Machine-learning estimates, not calculations

surrogate DFT-HSE06 gives a Sc$_{\mathrm{Ga}}$-Ti$_{\mathrm{Ga}}$ pair in β-gallium sesquioxide (space group C2/m) a binding energy of the complex (positive if bound) for n-type limit, E$_{F}$ = E$_{c}$ of 0.05 eV.

ML-estimated DFT-HSE06 predicts that a Si$_{\mathrm{Ti}}$-W$_{\mathrm{Ti}}$ pair in anatase titanium(IV) oxide (space group I4$_{1}$/amd) has a binding energy of the complex (positive if bound) for Si$_{\mathrm{Ti}}$[0] + W$_{\mathrm{Ti}}$[0] ⇌ (Si$_{\mathrm{Ti}}$-W$_{\mathrm{Ti}}$)[0] of 0.01 eV.